Estimates, from a fitted model

# ML-estimated bulk modulus B [GPa]; ML-estimated atomic volume [Å³]
SnMoO3 = 53, 14.15
SiWO4 = 170, 10.67
RuNa3Br6 = 17, 27.8
MgLiF3 = 90, 9.81
Ag0.3Tl0.7 = 44, 24.7
Ru4InLiO8 = 170, 11.00
Ir2Er2S7 = 110, 18.59
FeSmS3 = 80, 19.40
SnGeO3 = 28, 15.04
NiPrAsS = 90, 19.00
Cu2Si = 130, 12.76
La0.3Lu0.7MnO3 = 160, 11.69
RhN (rhodium mononitride) = 290, 10.16
P4Br7 = 9, 31.0
CoGd3Cs3Br14 = 15, 35.3
Ag2GeO3 (silver metagermanate) = 79, 14.25
FeTe4Yb2 = 43, 29.4
Sn3Tb3Ba2O12F = 140, 14.20
SrSi2NiO6 = 110, 11.69
Pb0.7Sn0.3S = 44, 25.6
CaO2Zn = 110, 12.37
AlK5Si2 = 17, 35.9
Ir0.15Ru0.85 = 320, 13.65
Cr2Cs2H12FeO14 = 23, 12.13